Values estimated by a neural network for possibly hypothetical materials.

Crystal & Functional & Remark & Modulus of elasticity [GPa] \\
\hline
amorphous Hf74Nb26 oxynitride with 63% N & ML-r²SCAN+rVV10 & a learned potential made the glass & 161 \\
a-In0.45Ta0.38La0.17O1.88 & ML-r²SCAN+rVV10 & a learned potential made the glass & 96 \\
amorphous Cu32Ta68 & ML-DFT (r2SCAN) & a learned potential made the glass; the modulus is about 15% above a fully relaxed glass's & 131 \\
a-Se0.5Te0.36Ge0.14 & ML-r²SCAN+rVV10 & a learned potential made the glass & 16.0 \\
amorphous Sb14Ba7Se79 & ML-r²SCAN+rVV10 & a learned potential made the glass & 16.5 \\
a-Se0.76As0.11Sn0.09Ge0.04 & ML-r²SCAN+rVV10 & a learned potential made the glass & 14.8 \\
amorphous hafnium silicon boron zirconium oxynitride (Hf0.59Si0.17B0.14Zr0.1O1.068N0.575) & ML-r²SCAN+rVV10 & a learned potential made the glass & 141 \\
a-Te0.43Si0.32Al0.25O1.88 & ML-r²SCAN+rVV10 & a learned potential made the glass & 57 \\
amorphous Ti49Al31Fe20 oxide & ML-r²SCAN+rVV10 & a learned potential made the glass & 128 \\
a-Se0.94P0.06 & ML-r²SCAN+rVV10 & a learned potential made the glass & 11.7 \\
a-Si0.58Ca0.33Sr0.09O1.58 & ML-r²SCAN+rVV10 & a learned potential made the glass & 69 \\
amorphous In72Al20C8 oxide & ML-r²SCAN+rVV10 & a learned potential made the glass & 109 \\